# Output of a DFT surrogate (not simulated directly)

ML-r²SCAN with HSE06 band edges run on RbSn2(PO4)3 (R-3), Cr on Sn's site, in the growth that favours it most (remark: further charges may be stable) finished: formation energy with Fermi level in mid gap = 0.73 eV
ML-r²SCAN run on monoclinic Ir2La3Sb4 (C2/m) finished: bulk modulus = 80 GPa